Surrogate-model predictions (not simulated directly):

crystal	space group	system	method	remark	result
amorphous Ge₃₃Si₂₃S₄₄	-	-	ML-r2SCAN+D3	a learned potential made the glass	E_form -0.2 eV/atom
AgP₂	Pnnm	(031) facet	ML-DFT-r2SCAN	-	work function 5.0 eV
Er₂Cu(IrO₄)₂(SO₃)₂	P-1	-	ML-r2SCAN+U	4f levels left out	estimated band gap Eg 0.5 eV
fluorite-type BiO₂	-	oxygen vacancy (V_{O}) diffusion, path: the easiest	ML-r2SCAN+U on a learned potential's paths	-	migration barrier 0.6 eV
Se	P3₁21	hydrogen interstitial, optimal growth conditions for forming the defect	ML-r2SCAN+rVV10 with HSE06 band edges	further charges may be stable	defect formation energy with EF halfway between the VBM and CBM 1.6 eV
TmLu2B3O9	Pbca	-	ML-DFT-r2SCAN	-	effective hole mass 6 m_e
Pm-3n Nb3Te(110) on F-43m BeTe(110)	-	-	ML-r2SCAN+rVV10 with HSE06 band edges	this method failed a lab check	Schottky barrier to the conduction band 1.2 eV
R-3m KLaS2(10-14) on P63/mmc MoS2(0001)	-	-	ML-r2SCAN+rVV10 with HSE06 band edges	-	VBO (KLaS₂ − MoS₂) 0.1 eV
CaNd₂Pt₂	R-3	-	ML-DFT-r2SCAN	-	shear elastic modulus 18 GPa
MgS0.25Se0.75/Hg0.0625Mg0.9375S0.6875Te0.3125 on ZnSe(001)	-	-	ML-HSE06 + SOC	this method failed a lab check	VBO (MgS₀.₂₅Se₀.₇₅ − Hg₀.₀₆₂₅Mg₀.₉₃₇₅S₀.₆₈₇₅Te₀.₃₁₂₅) -1.0 eV
orthorhombic BaCu₂Se₂(001)/monoclinic SrBi₂O₄(100) interface	-	-	ML-r2SCAN+rVV10 with HSE06 band edges	-	VBO (BaCu₂Se₂ − SrBi₂O₄) 1.9 eV
KZn₂(HAsO₄)(AsO₄)	P-1	-	ML-DFT-HSE06	-	high-frequency dielectric constant ε∞ 2.5
Al₀.₅Ga₀.₅As₀.₀₆₂₅Sb₀.₉₃₇₅/In₀.₈₁₂₅Al₀.₁₈₇₅As₀.₁₂₅P₀.₈₇₅ heterojunction grown on In₀.₇₅Al₀.₂₅As(001)	-	-	ML-HSE06 + SOC	this method failed a lab check	VBO (Al₀.₅Ga₀.₅As₀.₀₆₂₅Sb₀.₉₃₇₅ − In₀.₈₁₂₅Al₀.₁₈₇₅As₀.₁₂₅P₀.₈₇₅) 0.8 eV
Cs₆In₄Si₄C₂O₁₉	C2/c	-	ML-DFT-r2SCAN	-	estimated band gap Eg 3.1 eV
CoGaWO₆	P4₂nm	-	ML-r2SCAN+U	-	ΔHf -1.9 eV/atom
Ge₃SbAs₇Se₁₂S₃	P-1	(01-1) facet	ML-r2SCAN+rVV10	-	γ_surf 0.2 J m⁻²
largely disordered Tl₃Ni on top of ZrO₂, interfacial oxygen 2 nm⁻²	-	-	ML-DFT-r2SCAN	a learned potential made the glass	ideal work of separation with unrelaxed surfaces 1.3 J m⁻²
ZrTc₂	Fd-3m	-	ML-PBEsol + SOC	-	room-temperature resistivity 78 μΩ-cm
Bi8In3IrV3SbO28	P1	(010) surface	ML-DFT-r2SCAN	-	γ_surf 0.7 J m⁻²
Pnma GeSe(100) on Pcca BiGaO3(001), fit 2	-	-	ML-r2SCAN+rVV10 with HSE06 band edges	-	VBO (GeSe − BiGaO₃) 2.5 eV
V2CoRh	P4/mmm	-	ML-DFT-r2SCAN	-	ΔHf -0.2 eV/atom
C2/m As2Te3(001) on F-43m ZnS(111)A, fit 2	-	-	ML-r2SCAN+rVV10	this method failed a lab check	work of separation W_sep 0.4 J m⁻²
Ge₃₂H₂₂O₂	P-1	-	ML-r2SCAN+rVV10	-	electron band mass 0.5 m_e
CuMg2MoO6	P1	-	ML-DFT-r2SCAN	-	electron band mass 5 m_e
Zr₂Ga/Ge(111) contact	-	-	ML-DFT-r2SCAN	-	interface energy E_int -0.3 J m⁻²
CsHf9Bi3N8	I-42m	-	ML-DFT-r2SCAN	-	plasma energy ħω_p 3.2 eV
Nb₂FePdSn₂	I-42d	tin vacancy	ML-DFT-HSE06	further charges may be stable	(+/0) donor level above the valence band 0.5 eV
BaPbS₂	P4/mmm	-	ML-r2SCAN+rVV10	-	ΔHf -1.5 eV/atom
Nb₀.₇Si₀.₃O₁.₄₃N₀.₆₁ on top of GaN	-	-	ML-r2SCAN with hybrid band edges	a learned potential made the glass; this method failed a lab check	CBO (Nb₀.₇Si₀.₃O₁.₄₃N₀.₆₁ − GaN) 0.6 eV
LuZnHfN₃	R3m	-	ML-r2SCAN+rVV10	-	estimated band gap Eg 1.9 eV
HgBe₃Te₄	P-43m	-	ML-DFT-r2SCAN	-	orientation-averaged linear expansion coefficient α(300 K) 9 ×10⁻⁶ K⁻¹
amorphous 28.2In₂O₃–24.4Ga₂O₃–47.3SnO₂ (mol%)	-	-	ML-DFT-r2SCAN	a learned potential made the glass	static dielectric constant ε0 14